None of the values below was calculated or measured; each is a machine-learned estimate of what the named method would yield. Some random noise has been added.

Estimated HSE06 | one Ba atom in place of a host Si atom adjacent to Br on the Si sublattice in Si (Fd-3m) | pair dissociation energy (energy needed to split the neutral pair into isolated neutral defects) | about 3.4 eV
Our estimated HSE06 estimate of the binding energy (energy released when two neutral defects form a neutral pair) for a single Pt atom replacing Si with an extra vanadium atom between lattice sites as its nearest neighbour in SiGe, ordered as zinc blende (the real alloy is random) is 2.06 eV.
Estimated HSE06 predicts the association energy (energy released on pairing, with all species neutral) for the Zn_Si substitutional defect next to the Y_Si substitutional defect in SiGe, ordered as zinc blende (the real alloy is random) to be 0.5 eV.
The predicted binding energy (drop in energy from two distant neutral defects to one neutral pair) for La occupying one Si site paired with the O interstitial at nearest-neighbour distance in SiGe, using estimated HSE06, is 1.31 eV.
The estimated HSE06 result for the incremental binding energy (separate cluster and interstitial minus the combined complex, all neutral) of interstitial Na added to the dopant-decorated vacancy Be4V in germanium is 2.40 eV.
Within estimated HSE06, the incremental interstitial binding energy for the Zn interstitial held at the As3V complex in silicon (remark: all defects neutral) comes to 4.6 eV.
What does estimated HSE06 give for the capture energy (drop in energy on adding one neutral interstitial to the neutral cluster) of germanium containing interstitial F attached to a monovacancy with one In substituted in its first shell? 1.92 eV.
With estimated HSE06, the binding energy (drop in energy from two distant neutral defects to one neutral pair) for the first-neighbour pair formed by interstitial H and substitutional Ta on the Si site in SiGe (F-43m) is 1.68 eV.
Density functional theory with estimated HSE06 puts the neutral-state binding energy for SiGe, ordered as zinc blende (the real alloy is random) with the vanadium-on-Ge substitution sitting right next to a single vanadium atom replacing Ge at 0.70 eV.
Going by estimated HSE06, the cluster binding energy (isolated neutral vacancy and dopants minus the neutral cluster) for the dopant-decorated vacancy P2ZnV in Si should be about 4.82 eV.
Going by estimated HSE06, the complex binding energy (sum of the two neutral formation energies minus that of the neutral pair) for SiGe, ordered as zinc blende (the real alloy is random) containing Zr at an interstitial site and Cu on the Ge sublattice as nearest neighbours should be 2.4 eV.
In estimated HSE06, the binding energy (cost of moving the two defects far apart, all species neutral) associated with Cu on the Ge sublattice and a single Zn interstitial side by side in SiGe, ordered as zinc blende (the real alloy is random) is 1.6 eV.
